Provenance: each value below was estimated by a machine-learned model emulating the named method, and none was calculated or measured. Some random noise has been added.

Question: For rock salt-structured VN (001) coated with Ag (111), with P at a coverage of 0.33 ML at the boundary (remark: not checked against measurements), what is the work of separation after relaxation in ML-r2SCAN? Answer: about 0.7 J/m2.
Method: ML-HSE06; property: total association energy (energy released when the vacancy and all dopants come together, all species neutral); structure: the As2C2V cluster in Ge; value: about 3.6 eV.
At the ML-HSE06 level, the binding energy (positive if they attract) (between neutral defects) for a Hf<sub>Si</sub>-Y<sub>Si</sub> pair in zinc-blende Si<sub>0.5</sub>Ge<sub>0.5</sub> (F-43m, ordered alloy structure) is 1.4 eV.
Turning to a single Te atom replacing Si at the junction of PdSn3 and Si (001) (remark: an idealized interface), the ML-r2SCAN solute segregation energy (energy with the dopant at its preferred interface site less that with it in the semiconductor) amounts to -1.87 eV.
At the ML-r2SCAN level, the segregation energy per dopant atom for a single C interstitial sitting between the Er3Si5 film and the Ge (001) surface (remark: an idealized interface) is -3.0 eV.
If you need the interface segregation energy (referenced to the dopant inside the semiconductor, negative if the best interface site attracts it) for an extra Sc atom between lattice sites at the plane of contact between Ir and Si (111) (remark: an idealized interface), ML-r2SCAN gives -3.4 eV.
The association energy (energy released on pairing, with all species neutral) that ML-HSE06 assigns to a complex of the Mn-on-W substitution and substitutional N on the S site at nearest-neighbour separation in single-layer WS2 is about 1.1 eV.
